Machine-learning estimates, not calculations

Al2O3 (space group R-3c), C_i in the +2 charge state, corundum; ML-predicted r2SCAN; energy barrier for diffusion (excluding formation): 3.14 eV
wurtzite AlN (space group P63mc), Fe occupying one Al site paired with one Mg atom in place of a host Al atom at nearest-neighbour distance; ML-estimated HSE06 (remark: shallow levels aren't counted); thermodynamic charge transition level (+1/0) from the valence band: 0.17 eV
h-BN, Si-on-B substitution in the first coordination shell of Br substituting for N; estimated HSE06; binding energy of the pair in charge state +1: 2.64 eV
tetragonal SrTiO3 (space group I4/mcm), Sr monovacancy and Se occupying one O site side by side; ML-HSE06; pair binding energy for a Fermi level at the host's own trapped hole's level: 1.64 eV